CaTa on amorphous ZrO2 | ML-r²SCAN (remark: a learned potential made the glass) | unrelaxed work of separation: 3.2 J/m²
crystalline TlNb–Al₂O₃ interface, interfacial oxygen 2 nm⁻² | ML-r²SCAN (remark: a learned potential made the glass) | unrelaxed work of separation: 1.7 J/m²
crystalline Zr₃Ti–ZrO₂ interface | ML-r²SCAN (remark: a learned potential made the glass) | unrelaxed work of separation: 4.5 J/m²
Pb3Mo on amorphous ZrO2 | ML-r²SCAN (remark: a learned potential made the glass) | unrelaxed work of separation: 0.3 J/m²
crystalline TaWC₂–HfO₂ interface, interfacial oxygen 2 nm⁻² | ML-r²SCAN (remark: a learned potential made the glass) | unrelaxed work of separation: 3.5 J/m²
Ru3Cu on amorphous ZrO2 | ML-r²SCAN (remark: a learned potential made the glass) | unrelaxed work of separation: 1.9 J/m²
Au3Ti on amorphous ZrO2 | ML-r²SCAN (remark: a learned potential made the glass) | unrelaxed work of separation: 2.1 J/m²
Ir3Hf on amorphous HfSiO4 with 4.5 O/nm² between them | ML-r²SCAN (remark: a learned potential made the glass) | unrelaxed work of separation: 2.2 J/m²
MoY–HfO₂ interface | ML-r²SCAN (remark: a learned potential made the glass) | unrelaxed work of separation: 3.4 J/m²
crystalline W₃VN₄–ZrO₂ interface | ML-r²SCAN (remark: a learned potential made the glass) | unrelaxed work of separation: 2.5 J/m²
crystalline HfSbN₂–ZrO₂ interface | ML-r²SCAN (remark: a learned potential made the glass) | unrelaxed work of separation: 1.7 J/m²
MgZr–HfO₂ interface, interfacial oxygen 2 nm⁻² | ML-r²SCAN (remark: a learned potential made the glass) | unrelaxed work of separation: 3.0 J/m²
Mn–ZrO₂ interface | ML-r²SCAN (remark: a learned potential made the glass) | unrelaxed work of separation: 3.0 J/m²
Tl₃Ru–HfO₂ interface | ML-r²SCAN (remark: a learned potential made the glass) | unrelaxed work of separation: 0.3 J/m²
In3Ti on amorphous HfO2 | ML-r²SCAN (remark: a learned potential made the glass) | unrelaxed work of separation: 1.0 J/m²